Machine-learned estimates follow: all values approximate what the named method would give, and none is a calculation or measurement. Some random noise has been added.

For a system consisting of a vacancy whose nearest neighbours include three In and one Se in silicon, the ML-predicted HSE06 overall cluster binding energy (all species neutral, positive when more stable than the fully separated parts) is 7.4 eV.
Turning to the vacancy-dopant cluster Se2GaV in germanium, the ML-predicted HSE06 vacancy-dopant cluster binding energy (amount by which the neutral cluster lies below all its isolated neutral parts) amounts to 5.1 eV.
For the neutral-pair binding energy (positive when the pair is more stable than its separate neutral parts) of a defect pair in Ge (Fd-3m) with Pt on a host lattice site next to substitutional Ag, ML-predicted HSE06 yields 0.0 eV.
Going by ML-predicted HSE06, the incremental interstitial binding energy for the defect in silicon made by adding an interstitial W atom to the vacancy-centred Te2V cluster (remark: all defects neutral) should be 2.0 eV.
